Learned estimates of DFT results for known or invented materials

[ML-r2SCAN with HSE06's shift] amorphous (Hf0.5Si0.41Te0.09)O2 (remark: a learned potential made the glass; this method failed a lab check): estimated Tauc gap = 4.98 eV
[ML-r2SCAN+rVV10 with HSE06 band edges] SiO2 (101) (P4_12_12) on a Ca3Ti2O7 (110) (Cmc2_1) substrate: valence offset (film less substrate) = -1.24 eV